ML-r2SCAN+rVV10 gives H15C17N3 in P-1 a me* of 6 m_0.

ML-r2SCAN+rVV10 predicts that H16C17O7 in P21/m has a me* of 7 m_0.

ML-r2SCAN gives Mg2CdZnS4 in I-42m a me* of 0.24 m_0.

ML-r2SCAN predicts that LiSn2N3 in Cmc21 has a me* of 0.19 m_0.

ML-r2SCAN predicts that KTbTa3PO12 in C2/c has a me* of 2.0 m_0.

ML-r2SCAN gives Cs4HfTiW6O24 in P63mc a me* of 3 m_0.

ML-r2SCAN predicts that Zn4Ga2PtO9 in Pca21 has a me* of 0.4 m_0.

ML-r2SCAN+rVV10 predicts that GeMoF6 in C2/m has a me* of 12 m_0.